Surrogate-model predictions

Within estimated r2SCAN, diffusing P interstitials in charge state -1 in WS2 (P63/mmc) (bulk 2H) is found to have a migration barrier of 0.86 eV.

Interstitial Be next to interstitial O in cubic Y2O3 (Ia-3) was studied in estimated HSE06, where its fixed-charge binding energy for Be_i(+2) + O_i(-2) → Be_i–O_i(0) equals 1.57 eV.